Ca6Hf13P19 (R-3) by ML-r²SCAN => K0 100 GPa
ScNb2O5N (Pmn21) by ML-r2SCAN+U (remark: without LO-TO splitting) => top zone-centre optical mode 885 cm⁻¹
CdCN2(11-20) (R-3m)/Si(110) (Fd-3m) interface, lattice match 3 by ML-r2SCAN+rVV10 (remark: this method failed a lab check) => work per unit area to separate the interface into two free surfaces 1.7 J/m2
SrAl4SnO2(BO3)4 (P-1), O migration by the interstitial mechanism, path: the easiest by ML-HSE06 on a learned potential's paths => migration barrier 1.1 eV
Hf10In3Sb3 (P-62m) by ML-r²SCAN => plasma frequency 2.5 eV
Br2Cl2MgNaRb (P21/c) by ML-r²SCAN => hole effective mass 4 m_e
CaCuGdSe3 (Cmcm) by ML-HSE => electronic contribution to the dielectric constant 6.7
MnZnNi9P (P42/mmc) by ML-r²SCAN => estimated VBM–CBM gap 0.0 eV
LaPd2Cu (I4/mmm), neutral Cu vacancy, Cu-rich by ML-r²SCAN => E_f 0.1 eV
Er2FeGa3 (P63/mmc) by ML-r²SCAN => K0 90 GPa
zirconium tellurium oxide glass (Te/(Zr+Te) = 0.22) by ML-r2SCAN+rVV10 (remark: a learned potential made the glass) => per-atom formation energy -3.1 eV per atom
silicon lanthanum oxynitride glass (Si0.96La0.04O0.298N1.121) by ML-r²SCAN (remark: a learned potential made the glass) => low-frequency dielectric constant 9